Machine-learning estimates for known or invented materials

Task: estimate the ML-r²SCAN+rVV10 result for C5H6N6O4 (space group P-1).
Answer: valence-band hole effective mass 7 mₑ

Q: What does ML-r2SCAN meta-GGA give for NdO4V (space group P-1)?
A: The valence-band hole effective mass is 5 mₑ.

Task: estimate the ML-r²SCAN+rVV10 result for Cl12HfTe2 (space group P-1).
Answer: valence-band hole effective mass 5 mₑ

Task: estimate the ML-r2SCAN meta-GGA result for BaFO6PU (space group P2_1/c).
Answer: valence-band hole effective mass 9 mₑ

Q: What does ML-r²SCAN+U+rVV10 give for Br6MnRb4 (space group R-3c)?
A: The valence-band hole effective mass is 11 mₑ.

Task: estimate the ML-r²SCAN+rVV10 result for As2HgK2Na2 (space group R-3m).
Answer: valence-band hole effective mass 2.0 mₑ

Task: estimate the ML-r2SCAN meta-GGA result for CuNbO14Se2Sr4 (space group P-1).
Answer: valence-band hole effective mass 5 mₑ

Q: What does ML-r²SCAN+rVV10 give for BiCdCl6K (space group P-31c)?
A: The valence-band hole effective mass is 14 mₑ.

Q: What does ML-r²SCAN+U+rVV10 give for Cl4CsLiMn (space group P2_1/m)?
A: The valence-band hole effective mass is 4 mₑ.

Q: What does ML-r²SCAN+rVV10 give for Ca2MnSe3 (space group Cmcm)?
A: The valence-band hole effective mass is 2.9 mₑ.

Task: estimate the ML-r²SCAN+U result for CuGaLa5O10 (space group P2_1/c).
Answer: valence-band hole effective mass 6 mₑ

Q: What does ML-r2SCAN meta-GGA give for Cs3VO(GeO3)(O2)2 (space group P21/c)?
A: The valence-band hole effective mass is 32 mₑ.

Q: What does ML-r2SCAN meta-GGA give for Ca2YPaN4 (space group P2/m)?
A: The valence-band hole effective mass is 1.0 mₑ.

Task: estimate the ML-r²SCAN+rVV10 result for Cu2NpRb2S4 (space group C2/m).
Answer: valence-band hole effective mass 1.5 mₑ

Q: What does ML-r2SCAN meta-GGA give for V2SiPdSO8 (space group P-1)?
A: The valence-band hole effective mass is 10 mₑ.

Q: What does ML-r²SCAN+U give for F2NiO7P2Rb4 (space group Imma)?
A: The valence-band hole effective mass is 8 mₑ.

Task: estimate the ML-r²SCAN, averaged at 300 K, over all directions result for CaMg5O6 (space group C2/m).
Answer: average effective mass of holes 1.9 mₑ

Q: What does ML-r2SCAN meta-GGA give for Li2O4Sb (space group P4_122)?
A: The valence-band hole effective mass is 8 mₑ.

Task: estimate the ML-r2SCAN meta-GGA result for HfLaNbO6 (space group P-31c).
Answer: valence-band hole effective mass 2.5 mₑ

Task: estimate the ML-r2SCAN meta-GGA result for La3Lu13O24 (space group C2).
Answer: valence-band hole effective mass 5 mₑ

Task: estimate the ML-r²SCAN+U+rVV10 result for F4NaTlZn (space group P2_1/m).
Answer: valence-band hole effective mass 2.2 mₑ

Q: What does ML-r²SCAN+rVV10 give for Ac8Cs12Gd3LaTe24 (space group I-4m2)?
A: The valence-band hole effective mass is 1.0 mₑ.

Task: estimate the ML-r²SCAN+U result for MnNa2O4Tl (space group P422).
Answer: valence-band hole effective mass 5 mₑ

Task: estimate the ML-r²SCAN+rVV10 result for AgAmCl6Cs2 (space group Fm-3m).
Answer: valence-band hole effective mass 2.0 mₑ